Surrogate-model predictions

Formula; Space group; System; Functional; Remark; Result
wurtzite ZnO; -; Cl on O's site next to interstitial Zn; ML-HSE06; -; Fermi-level-dependent binding energy at the conduction band's bottom -0.62 eV
sphalerite-type CdTe; -; Al on Cd's site next to Si on Cd's site; surrogate HSE06; -; charge-neutral pair binding energy 0.2 eV
ferroelectric orthorhombic HfO2; -; first-neighbour pair formed by substitutional Lu on the Hf site and W on the Hf sublattice; ML-estimated HSE06; -; complex binding energy for total charge 0 0.29 eV
Ge-I; -; Li_i interstitial beside a N atom occupying a Ge site; estimated HSE06; -; defect-pair binding energy for N_Ge(-1) + Li_i(+1) → N_Ge–Li_i(0) 0.98 eV
zinc-blende InP; -; +1 state of Ni_i; ML-predicted r2SCAN; -; migration barrier 0.5 eV
monoclinic ZrO2; P21/c; In occupying one Zr site adjacent to substitutional Na on the Zr site; ML-predicted HSE06; -; binding energy associated with In_Zr(0) + Na_Zr(-1) → In_Zr–Na_Zr(-1) 0.83 eV
Hf0.5Zr0.5O2 in hafnia's polar orthorhombic form, with Hf and Zr in alternate (001) planes; -; single As atom replacing Zr with the Al-on-Hf substitution as its nearest neighbour; ML-predicted HSE06; shallow levels aren't counted; ε(+1/0) measured down from the conduction band edge 4.68 eV
SiC; P63mc; migration of interstitial Mn, 4H, charge -1; ML-estimated HSE06; -; diffusion barrier 2.28 eV
WS2; P63/mmc; Se_int, q = +1, bulk 2H; ML-predicted r2SCAN; -; migration enthalpy 0.98 eV
ZnTe; F-43m; Al on the Zn sublattice adjacent to the C-on-Zn substitution; estimated HSE06; shallow levels aren't counted; +1/-1 ionization level above the VBM 1.54 eV
zinc-blende GaAs; -; nearest-neighbor pair of scandium in place of one gallium atom and gallium substituting for arsenic; ML-estimated HSE06; shallow levels aren't counted; transition level for 0/-1 relative to the VBM 0.58 eV
Sc2O3; Ia-3; interstitial Co diffusion, bixbyite, charge +3; estimated HSE06; -; rate-limiting migration barrier 2.15 eV